Estimates for ideal, clean interfaces

According to ML-estimated r2SCAN+rVV10, a Ni₅Ge₃ (110)/BP (111)A stack (remark: this method failed a lab check: work of separation) has a separation work of 3.43 J/m^2.